Surrogate-model predictions (not first-principles results)

At the ML-r2SCAN meta-GGA level, Ag2V2C in #164 shows an E_form of -0.22 eV per atom.